compound & symmetry & functional & energy separation of the spin-split valence bands [meV] \\
\hline
Ra$_{3}$WO$_{6}$ & Fm-3m & ML-r2SCAN + spin-orbit coupling & 0.00 \\
B$_{2}$H$_{2}$Ag$_{3}$I$_{2}$N$_{3}$ & Ima2 & ML-r2SCAN + spin-orbit coupling & 9.75 \\
SiAl$_{2}$O$_{5}$ & P3 & ML-r2SCAN + spin-orbit coupling & 0.02 \\
Ge$_{14}$H$_{18}$Br$_{2}$N$_{2}$O$_{2}$ & P2$_{1}$/c & ML-r2SCAN + spin-orbit coupling & 0.00 \\
MgNiF6 & R-3m & ML-r2SCAN + spin-orbit coupling & 0.00 \\
ScCuSnSeS$_{2}$ & Cmcm & ML-r2SCAN + spin-orbit coupling & 0.00 \\
La2AgGaTe5 & Cmc21 & ML-r2SCAN + spin-orbit coupling & 2.23 \\
SbS$_{8}$F$_{3}$ & Pnc2 & ML-r2SCAN + spin-orbit coupling & 0.11 \\
Cs$_{2}$PtBrCl$_{3}$ & C2/c & ML-r2SCAN + spin-orbit coupling & 0.00 \\
Ag$_{2}$H$_{2}$CeO$_{4}$ & C2/m & ML-r2SCAN + spin-orbit coupling & 0.00 \\
ZnSO$_{3}$ & Pnma & ML-r2SCAN + spin-orbit coupling & 0.00 \\
Na$_{3}$Mg$_{7}$Si$_{7}$AsP$_{14}$ & P3$_{1}$21 & ML-r2SCAN + spin-orbit coupling & 0.03 \\